Machine-learning estimates, not calculations

Within surrogate HSE06, selenium substituting for oxygen beside a Be_Ti substitution in anatase TiO2 (remark: shallow levels aren't counted) is found to have a 0/-2 level, VBM-referenced of 2.3 eV.

Within ML-HSE06, the P-on-Al substitution adjacent to O at a site normally held by Al in alpha-Al2O3 (space group R-3c) (remark: shallow levels aren't counted) is found to have a transition level above valence band (0/-1) of 4.25 eV.

Within estimated HSE06, O substituting for N with a single O atom replacing N as its nearest neighbour in w-AlN (remark: shallow levels aren't counted) is found to have a transition level above valence band (0/-2) of 5.57 eV.

Within ML-estimated HSE06, the nearest-neighbour pair of one Ag atom in place of a host Si atom and one Si atom in an interstitial position in silicon (remark: shallow levels aren't counted) is found to have a transition level above valence band (0/-1) of 1.04 eV.

A vacancy on the N site beside Mo at a Ga site in wurtzite GaN was studied in estimated HSE06 (remark: shallow levels aren't counted), where its transition level above valence band (0/-1) equals 2.95 eV.

Interstitial K next to interstitial N in 3C-SiC was studied in ML-HSE06 (remark: shallow levels aren't counted), where its transition level above valence band (+1/0) equals 1.05 eV.

The W_Hf substitutional defect and the Re-on-Hf substitution on neighbouring sites in monoclinic HfO2 was studied in ML-estimated HSE06 (remark: shallow levels aren't counted), where its (+1/0) level measured from the valence band maximum equals 3.7 eV.

B on N's site next to In on B's site in hexagonal BN was studied in ML-predicted HSE06 (remark: shallow levels aren't counted), where its energy of the +1/0 transition above the valence band top equals 1.76 eV.

The first-neighbour pair formed by Al occupying one Ga site and C on the Ga sublattice in zinc-blende GaP (space group F-43m) was studied in ML-estimated HSE06 (remark: shallow levels aren't counted), where its transition level for 0/-1 relative to the VBM equals 1.61 eV.

The 1NN complex of Al at a site normally held by C with the Na interstitial in cubic diamond (C) was studied in ML-predicted HSE06 (remark: shallow levels aren't counted), where its ε(+1/0) − E_V equals 0.4 eV.

O on As's site next to interstitial Cl in zinc-blende GaAs was studied in ML-predicted HSE06 (remark: shallow levels aren't counted), where its position of the +2/0 level above the VBM equals 0.18 eV.

Within surrogate HSE06, the C-on-O substitution in the first coordination shell of Sr on the Ga sublattice in β-Ga2O3 (remark: shallow levels aren't counted) is found to have an energy of the 0/-1 transition above the valence band top of 3.48 eV.

Within surrogate HSE06, an interstitial Na atom in the first coordination shell of an interstitial Cr atom in diamond-cubic Ge (space group Fd-3m) (remark: shallow levels aren't counted) is found to have a transition level above valence band (+2/+1) of 0.35 eV.

The first-neighbour pair formed by one H atom in an interstitial position and substitutional Si on the Cd site in zinc-blende CdTe was studied in surrogate HSE06 (remark: shallow levels aren't counted), where its transition level above valence band (+3/+1) equals 0.48 eV.

Al on In's site next to Cu on In's site in bixbyite In2O3 was studied in ML-estimated HSE06 (remark: shallow levels aren't counted), where its thermodynamic charge transition level (0/-1) from the valence band equals 1.36 eV.

The Se_N-Be_i pair in β-Si3N4 (space group P63/m) was studied in ML-predicted HSE06 (remark: shallow levels aren't counted), where its -1/-3 thermodynamic level (from VBM) equals 5.76 eV.

Within ML-predicted HSE06, the Ba_Sn-Mg_Sn complex in rutile SnO2 (space group P42/mnm) (remark: shallow levels aren't counted) is found to have a +1/0 thermodynamic level (from VBM) of 0.39 eV.

Within estimated HSE06, a complex of magnesium substituting for zirconium and an extra, interstitial hafnium atom in HfZrO4 (space group Pc) (an ordered alloy) (remark: shallow levels aren't counted) is found to have a ε(-1/-2) above the valence band maximum of 4.95 eV.

Substitutional Be on the Hf site in the first coordination shell of one Ti atom in place of a host Si atom in HfSiO4 (space group I41/amd) was studied in surrogate HSE06 (remark: shallow levels aren't counted), where its -2/-3 ionization level above the VBM equals 5.62 eV.

Ba substituting for In paired with an extra, interstitial C atom in CuAu-I ordered InGaAs2 (an ordered alloy) was studied in surrogate HSE06 (remark: shallow levels aren't counted), where its thermodynamic charge transition level (+1/-1) from the valence band equals 0.59 eV.

The Ti_Mo-Co_i pair in molybdenite (MoS2) (space group P63/mmc) was studied in ML-predicted HSE06 (remark: shallow levels aren't counted), where its ε(0/-1) referenced to the valence band edge equals 0.22 eV.

Within surrogate HSE06, a nearest-neighbor pair of Zr at a Zn site and F on the O site in wurtzite ZnO (remark: shallow levels aren't counted) is found to have a position of the +3/+1 level above the VBM of 2.31 eV.

Ca occupying one Si site with C occupying one Si site as its nearest neighbour in alpha-quartz SiO2 was studied in surrogate HSE06 (remark: shallow levels aren't counted), where its ε(-1/-2) above the valence band maximum equals 3.45 eV.

Within ML-HSE06, Te on O's site next to W on Zr's site in monoclinic ZrO2 (remark: shallow levels aren't counted) is found to have a position of the +8/+6 level above the VBM of 0.36 eV.

Within ML-predicted HSE06, Cl substituting for O paired with substitutional Y on the Si sublattice in sinoite (Si2N2O) (remark: shallow levels aren't counted) is found to have a transition level for +1/0 relative to the VBM of 0.83 eV.

A vacant P site next to interstitial Cu in zinc-blende InP was studied in ML-predicted HSE06 (remark: shallow levels aren't counted), where its transition level above valence band (+2/0) equals 0.8 eV.

A complex of a Lu_B substitution and a Na atom occupying a B site in cubic BAs (space group F-43m) was studied in surrogate HSE06 (remark: shallow levels aren't counted), where its (-1/-2) level measured from the valence band maximum equals 1.18 eV.

A manganese interstitial beside niobium replacing a germanium atom in zinc-blende SiGe (space group F-43m) (an ordered alloy) was studied in surrogate HSE06 (remark: shallow levels aren't counted), where its transition level for +2/+1 relative to the VBM equals 0.31 eV.

Within ML-estimated HSE06, one C atom in place of a host O atom as a nearest neighbour of Hf on the Y sublattice in cubic Y2O3 (remark: shallow levels aren't counted) is found to have a position of the +3/+2 level above the VBM of 2.65 eV.

Interstitial Fe next to interstitial H in tetragonal SrTiO3 (space group I4/mcm) was studied in ML-predicted HSE06 (remark: shallow levels aren't counted), where its thermodynamic charge transition level (+2/+1) from the valence band equals 3.16 eV.

Substitutional N on the O sublattice paired with Zn at a Sc site in cubic Sc2O3 (space group Ia-3) was studied in surrogate HSE06 (remark: shallow levels aren't counted), where its +4/+3 thermodynamic level (from VBM) equals 0.21 eV.

Within ML-HSE06, a Be atom at an interstitial site beside Zn in place of one Al atom in zinc-blende AlAs (remark: shallow levels aren't counted) is found to have a location of ε(+1/-1) above the valence band edge of 1.65 eV.